Estimated by a model fitted to DFT

A nearest-neighbor pair of a tantalum atom occupying a silicon site and carbon on the silicon site in silicon was studied in surrogate HSE06, where its pair binding energy for a Fermi level at the conduction band's bottom equals 0.57 eV. Within ML-HSE06, Cl at a site normally held by O in the first coordination shell of C occupying one Zr site in monoclinic ZrO2 is found to have a pair binding energy at total charge +3 of 2 eV. Within estimated HSE06, a vacant Mg site as a nearest neighbour of an extra Cu atom between lattice sites in rock-salt MgO is found to have a binding energy (positive if they attract) (between neutral defects) of 10.16 eV. Within ML-predicted HSE06, a complex of substitutional As on the In site and the F interstitial at nearest-neighbour separation in zinc-blende InP (space group F-43m) is found to have a binding energy of the neutral pair of 1.19 eV. Within estimated HSE06, the Ni_Hf substitutional defect in the first coordination shell of a single Se atom replacing O in monoclinic HfO2 (space group P21/c) is found to have a reaction energy gain for Ni_Hf(0) + Se_O(+6) → Ni_Hf–Se_O(+6) of 2.73 eV. Al replacing an In atom next to Be in place of one In atom in bixbyite In2O3 was studied in ML-predicted HSE06, where its complex binding energy with E_F at the host's own trapped hole's level equals 0.36 eV. Within surrogate HSE06, the W-on-Ga substitution in the first coordination shell of the N-on-O substitution in β-Ga2O3 (space group C2/m) is found to have a binding energy (positive if they attract) (N_O(+1) + W_Ga(+3) → N_O–W_Ga(+4)) of -0.8 eV. Within ML-estimated HSE06, a P_O substitution paired with an extra, interstitial H atom in wurtzite ZnO (space group P63mc) is found to have a complex binding energy for total charge +1 of 0.37 eV. Within ML-predicted HSE06, Cd on Si's site next to Hf on Si's site in β-Si3N4 (space group P63/m) is found to have a neutral-state association energy of 0.38 eV. A Ni interstitial beside C replacing a F atom in fluorite CaF2 was studied in ML-estimated HSE06, where its binding energy (attraction positive) for C_F(+1) + Ni_i(+1) → C_F–Ni_i(+2) equals 1.36 eV. F at an interstitial site as a nearest neighbour of the Sc-on-Si substitution in α-quartz SiO2 was studied in ML-HSE06, where its binding energy at E_F = the conduction band's bottom equals -0.43 eV. Al at a Si site paired with substitutional Mg on the Zr sublattice in zircon (ZrSiO4) was studied in ML-HSE06, where its binding energy for Al_Si(-1) + Mg_Zr(-2) → Al_Si–Mg_Zr(-3) equals -0.69 eV.